Machine-learning estimates for materials that may not exist (not calculations):

Formula & Symmetry & System & Theory & Wigner coherence term as a percentage of total κ_L \\
\hline
K3SbSe3S & R3m & calculated at 300 K & ML-r2SCAN & 40 \\
Ag3Sc7Te3S6O3 & C2/m & calculated at 300 K & ML-r2SCAN & 30 \\
InAg2BS4 & I-4 & calculated at 300 K & ML-r2SCAN+rVV10 & 20 \\
Ca3ZnO4 & Cmmm & at 300 K & ML-r2SCAN & 21 \\
zinc metasilicate (ZnSiO3) & R-3 & calculated at 300 K & ML-r2SCAN & 4 \\
strontium scandate (SrSc2O4) & Ima2 & calculated at 300 K & ML-r2SCAN & 15 \\
SnAg2SeS2 & P2_1/c & calculated at 300 K & ML-r2SCAN & 37 \\
Sc5B4N9 & Pbcm & calculated at 300 K & ML-r2SCAN & 17 \\